ML-r2SCAN+rVV10 gives Pm-3m ScAl3(100) on Fd-3m Si(100) an interface dipole potential of -0.6 eV. ML-r2SCAN meta-GGA predicts that Nd5BaIr3O16 in P-1 has a second-order elastic constant C44 of 64 GPa. ML-r2SCAN+rVV10 gives the rhombohedral NaLuS2 (10-11)/SiO2 (110) [I-42d] interface a shortest distance across the interface of 2.0 Å. ML-r2SCAN meta-GGA gives La8IrGa2 intermetallic in C2/m, monoclinic a second-order elastic constant C33 of 60 GPa. ML-r2SCAN meta-GGA gives Ag3ZnGa3 intermetallic in P63/m, hexagonal an interband ε2 at 3 eV of 8. ML-r2SCAN+U+rVV10 shifted to the HSE06 gap predicts that thallium nickel chloride (Tl2NiCl4) in R-3m, rhombohedral has a predicted absorption edge offset above Eg of 0.16 eV. ML-r2SCAN meta-GGA gives Sc3GaGePd in I4 a reflectance at a wavelength of 550 nm of 47 %. ML-r2SCAN meta-GGA predicts that TbNi4Zr in F-43m has a DOS at EF with SOC of 0.7 per eV per atom. ML-r2SCAN with HSE06 band edges gives hydrogen at an interstitial site in CuAl3As2Se2 in P-4m2, tetragonal (in the growth limit that most favours this defect) (remark: further charges may be stable) a formation energy at the VBM for charge state -1 of 2.7 eV. ML-r2SCAN meta-GGA predicts that Ca8Ag2Bi in C2/m has an energy of formation including the spin-orbit interaction of -0.3 eV/atom. ML-r2SCAN meta-GGA predicts that Zr2Mn3Si4 in P21/c has a cohesive energy of 5.1 eV/atom. ML-HSE06 hybrid DFT gives Hg14H9IN2O2 in P21 a predicted band gap in the presence of spin-orbit coupling of 1.1 eV.